These calculated values have been blurred a little, so none is exact.

Approximate r2SCAN puts the trap level E_t − E_v (-1/-2) for La on Hf's site next to Ta on Hf's site in HfZrO4 (Pc, an ordered alloy) at about 4.80 eV.
Based on approximate r2SCAN+rVV10 with HSE06 band edges, the CBO (MoTeS relative to MoSi₂N₄) for the MoTeS/MoSi₂N₄ vdW heterojunction is estimated at -1.16 eV.
Property: impurity transfer energy from bulk GaN to bulk AlN; system: Sc substituting for Al or Ga at the AlN/GaN(0001) interface (at a coverage of 2.85 × 10¹⁴ atoms cm⁻²); approximate HSE06 value: -0.03 eV.
The entry for a Σ19(331) grain boundary in Rh with N in hole 1 records the approximate HSE06 (Ansatz, on a learned potential's structure, coarse mesh) ΔE_seg per defect as about -1.42 eV.
Here the work of separation (WoS) for rhombohedral Ti₂O₃(01-12)/orthorhombic Ag₂O₃(010) (remark: this method failed a lab check: work of separation) is given by approximate r2SCAN+rVV10 as 7.0 J/m2.
The φ_Bn for NbPtSi/c-BN(001) (remark: this method failed its lab check), according to approximate r2SCAN with HSE06 band edges, is 2.7 eV.
Using approximate r2SCAN+rVV10 with HSE06 band edges, we find that the VBO (HgI₂ relative to MgAl₂Se₄) for the MgAl₂Se₄/HgI₂ vdW heterojunction (remark: this method failed a lab check: barrier for holes) is about -0.89 eV.
Result for hydrogen in an interstitial position in magnesia (Fm-3m), approximate r2SCAN level, trap level E_t − E_v (+1/-1): about 3.80 eV.
Using approximate r2SCAN, we find that the upper limit on E_mig for (0 1 0) in-plane diffusion for migration of the phosphorus interstitial in ordered ferroelectric Hf₀.₅Zr₀.₅O₂ (q = +5) (remark: r2SCAN's barrier changed by -0.33 eV from the smaller supercell to the larger, so it may not be converged in the cell's size) is 2.1 eV.
The entry for hydrogen in an interstitial position next to oxygen in an interstitial position in diamond cubic silicon records the approximate HSE06 trap level E_t − E_v (+1/-1) as about 0.6 eV.
Going by approximate HSE06 with spin–orbit coupling, the bulk-to-site segregation energy for substitutional Ga on Si site 1 (1 Ge and 3 Si neighbors) in layer 3 of the a-Ti₀.₃₃(Si,Ge)0.67/Si₀.₅Ge₀.₅ interface (sample 3) should be -0.30 eV.
The table lists the approximate r2SCAN migration energy barrier E_m parallel to the (0 0 1) plane for migration of the helium interstitial in bulk 2H-tungsten diselenide (q = 0) as about 0.5 eV.
The ΔΦ_Bn that approximate r2SCAN (Ansatz, unrelaxed) assigns to P for Si in the film (site 19, with 7 Ti and 2 Si as neighbours) at a contact of amorphous Ti0.50Si0.50 on Si, wide sample 5 is about -0.03 eV.
Going by approximate r2SCAN, the energy at an interstitial site in the interface with respect to the main interfacial site for AlAs on GaAs(001) with Cu incorporated interstitially at the interface (at a coverage of 1.56 × 10¹⁴ atoms cm⁻²) should be 0.01 eV.
For 1L-BiOCl/Mo(110) (remark: the sheet didn't stay whole), we find the approximate r2SCAN+rVV10 unrelaxed work of separation W_sep to be 2.4 J/m2.
Here the migration barrier for 3D diffusion for migration of the carbon interstitial in zinc blende aluminum arsenide (q = -2) is given by approximate HSE06 as about 1.12 eV.
When gallium-site germanium next to gallium-site scandium in wurtzite gallium(III) nitride is treated with approximate HSE06, the binding energy E_b for neutral pair from neutral constituents (positive if bound) is -0.30 eV.
